Estimates, from a fitted model

For each compound: ML-estimated fundamental band gap [eV]; ML-estimated bulk modulus [gigapascals]; ML-estimated zero-frequency dielectric constant; ML-estimated formation energy [eV per atom]
Mn₀.₂₁Zn₀.₇₉SiN₂: 3.94 196 10.0 -1.01
DyFe₀.₈₇Cr₀.₁₃O₃: 2.03 185 25.1 -2.88
Ba2DyAlSe5: 2.52 44.1 14.1 -1.96
Nb₀.₃₉Si₀.₆₁Se: 0.78 45.3 14.8 -0.77
Cu2AsO4F (Pna21): 2.84 83 8.3 -1.33
Zn₀.₂₇Cd₀.₇₃S (P6₃mc, No. 186): 2.67 64 8.6 -0.84
Mn₂Nb₃O₁₆RbSe₂: 2.53 60 16.0 -2.10
CoO₆Si₂Sr: 3.89 105 8.3 -2.90